# Predictions of a model fitted to DFT (not calculations)

Compound & Symmetry & Case & Theory & Remark & Result \\
\hline
Al2TiO5 & Cc, No. 9 & (010) slab, from the bulk band edges & ML-r²SCAN & - & ionisation energy 7.94 eV \\
interface of β-AlGaO3 with β-AlIn0.5Ga0.5O3, pseudomorphic on β-Al1.25Ga0.75O3(001) & - & - & an ML model of a dielectric-dependent hybrid + spin-orbit coupling & this method failed a lab check & conduction band discontinuity ΔEc (positive if higher in the second layer) -0.99 eV \\
CaF2 & P42/mnm, No. 136 & Sc replacing Ca & ML-r2SCAN with HSE06 band edges & further charges may be stable & donor level (+1/0) above Ev 7.88 eV \\
amorphous Al0.73Zr0.16Hf0.11O1.336N0.2 & - & - & ML-r2SCAN+rVV10 & a learned potential made the glass & density 4.51 g/cm³ \\
interface of AlGaP (Al content 68.75%) with In0.3125Al0.6875As0.3125P0.6875, pseudomorphic on Ge(110) & - & - & ML-HSE06 + spin-orbit coupling & this method failed a lab check & valence band discontinuity ΔEv (positive if higher in the first layer) -0.09 eV \\
Hf8SnMo12Pd3 & P4/mmm, No. 123 & - & ML-r²SCAN & - & formation enthalpy -0.27 eV atom⁻¹ \\
Lu2Te5O13 & P-1, No. 2 & - & ML-r2SCAN+rVV10 & - & mh 2.39 m_e \\
Sc4GaSbTe2 & P2/m, No. 10 & - & ML-r²SCAN & - & unscreened plasma frequency 2.35 eV \\
NiAgSe & Pnma, No. 62 & - & ML-HSE & - & estimated electronic band gap 0.00 eV \\
V2MnPdIr2Al2 & P-4m2, No. 115 & - & ML-r²SCAN & - & formation enthalpy -0.63 eV atom⁻¹ \\
Mn2SiO5 & Pnnm, No. 58 & vacancy on the Mn sublattice & ML-HSE & further charges may be stable & acceptor level (0/-1) above Ev 1.18 eV \\
IAlSiS4 & I-4 & - & ML-HSE & - & estimated electronic band gap 3.23 eV \\
Ba2AgZn7 & P4mm, No. 99 & - & ML-r²SCAN & - & estimated electronic band gap 0.00 eV \\
amorphous Si35Ge4Te61 & - & - & ML-r2SCAN+rVV10 & a learned potential made the glass & density 4.32 g/cm³ \\
Ge4Sn3 & I4/mmm & (103) surface & ML-r²SCAN & - & specific surface energy 0.66 J/m^2 \\
CaZr on an a-HfO2 substrate & - & - & ML-r²SCAN & a learned potential made the glass & work of separation W_sep without relaxation 3.03 J/m^2 \\
Na2AgAsSe4 & I-4 & - & ML-r2SCAN+rVV10 & - & conduction-band effective mass 0.61 m_e \\
amorphous (SiO2)0.671(La2O3)0.198(SrO)0.132 & - & - & ML-r2SCAN with HSE06's shift & a learned potential made the glass; this method failed a lab check & estimated Eg (Tauc) 6.39 eV \\
Al2InGa2Te3As3 & Cc & at 300 K & ML-r2SCAN+rVV10 & - & kL (no isotope scattering) 7.3 W/m-K \\
2L-PbBi2Te2S2 & - & - & ML-r2SCAN+rVV10 & this method failed a lab check & ideal work of separation 0.291 J/m^2 \\
BeWO4 & Pm-3n, No. 223 & - & ML-r²SCAN & - & formation enthalpy -2.40 eV atom⁻¹ \\
BaPdZnIn5 & Imm2, No. 44 & - & ML-r²SCAN & - & formation enthalpy -0.43 eV atom⁻¹ \\
BaCeAuTe3 & Cmcm, No. 63 & - & ML-r2SCAN+rVV10 & - & bulk modulus K 38.1 GPa \\
amorphous Al80Cu12Si8 oxide & - & - & ML-r2SCAN+rVV10 & a learned potential made the glass & formation energy per atom -3.02 eV atom⁻¹ \\
Ca16NiSi7O32 & Cm, No. 8 & - & ML-r²SCAN & without LO-TO splitting & highest Γ-point phonon frequency 1018 cm⁻¹ \\
interface of In0.125Al0.375Ga0.5N with MgZnO (Mg content 37.5%), pseudomorphic on Mg0.125Zn0.875O(0001) & - & - & ML-HSE06 + spin-orbit coupling & this method failed a lab check & conduction band discontinuity ΔEc (positive if higher in the second layer) 0.10 eV \\
ordered TiGe0.5Si1.5 & P63mc, No. 186 & - & ML-r²SCAN & - & unscreened plasma frequency 3.71 eV \\
In3Al on an a-SiO2 substrate & - & - & ML-r²SCAN & a learned potential made the glass; this method failed a lab check & effective work function (EWF) 3.96 eV \\
Pd(111) in contact with LaInO3(001) (orthorhombic perovskite structure) & - & - & ML-r2SCAN+rVV10 with HSE06 band edges & - & electron Schottky barrier 2.10 eV \\
Ca2RhTa3Sn4 & P-4m2, No. 115 & - & ML-r²SCAN & - & shear modulus 30.7 GPa \\
Mg3ZrSn2Se4O17 & P21/m, No. 11 & - & ML-r²SCAN & - & electronic contribution to the dielectric constant from r2SCAN 3.45 \\
ordered BeZn1.5Cd0.5Te3 & R3m, No. 160 & - & ML-r2SCAN+rVV10 & without LO-TO splitting & highest Γ-point phonon frequency 468 cm⁻¹ \\